However they are worded, all statements below give machine-learned estimates of the named method's results, not calculations or measurements. Some random noise has been added.

For the F_Si substitutional defect adjacent to one Zr atom in an interstitial position in silicon, the neutral complex binding energy expected from ML-estimated HSE06 is 2.6 eV.
Using ML-estimated HSE06, we find that the pair dissociation energy (energy needed to split the neutral pair into isolated neutral defects) for the 1NN complex of the N_Si substitutional defect with Ag on a host lattice site in silicon is 2.12 eV.
For reference, the ML-estimated HSE06 pair dissociation energy (energy needed to split the neutral pair into isolated neutral defects) for a complex of substitutional Cd on the Ge site and the Cl_i defect at nearest-neighbour separation in Ge (Fd-3m) is 1.50 eV.
In the case of interstitial Ti held at a vacancy decorated with two N on adjacent substitutional sites in germanium (remark: all defects neutral), the stepwise interstitial binding energy from ML-estimated HSE06 is about 4.2 eV.
For interstitial Ta trapped by a dopant-vacancy complex of composition Zn3V in germanium, the capture energy (drop in energy on adding one neutral interstitial to the neutral cluster) at the ML-estimated HSE06 level of theory is about 2.3 eV.
ML-estimated HSE06 puts the defect-pair binding energy for the nearest-neighbour pair of substitutional Ag on the Si site and the Nb interstitial in SiGe (F-43m) (remark: all defects neutral) at 2.0 eV.
The value we adopt for the ML-estimated HSE06 defect-defect binding energy of silicon containing substitutional Re on the Si site and Ru substituting for Si as nearest neighbours (remark: all defects neutral) is 1.3 eV.
With exchange and correlation described by ML-estimated HSE06, the defect-defect binding energy for interstitial F adjacent to Nb on the Ge sublattice in Ge (remark: all defects neutral) is 2.2 eV.
At the ML-estimated HSE06 level, the neutral complex binding energy for an extra Zn atom between lattice sites adjacent to Re on the Si sublattice in Si is 3.4 eV.
